Estimates, from a fitted model

compound | ML-estimated zero-frequency dielectric constant
YbCr$_{2}$F$_{9}$: 6.7
Sr$_{5}$Nb$_{2}$Ir$_{4}$S$_{6}$O$_{10}$: 17.3
Ho0.84Sr0.16MnO3: 18.0
Na$_{1.65}$Ag$_{0.35}$MoO$_{4}$: 7.4
AlH6IS4: 5.2
Ba$_{0.1}$Eu$_{0.9}$HSe$_{2}$O$_{8}$: 7.7
K2Zn2Si6O15 [Cmc21]: 6.3
La0.69Y1.31O3: 16.8
Cs$_{6}$Tb$_{3}$Y$_{4}$I$_{27}$: 6.8
Na$_{2}$TlCl$_{3}$: 11.8
Zn$_{7}$SnI$_{3}$N$_{5}$: 10.6
BaTm$_{3}$Zn$_{2}$As$_{5}$: 20.2
AgCo(CO3)(OH)2: 8.6
Ba4La3Ta3Nb2O21: 47.7
TbNbTiO$_{6}$: 28.3
K$_{2}$Ca$_{0.94}$Sr$_{0.06}$V$_{2}$O$_{7}$: 9.2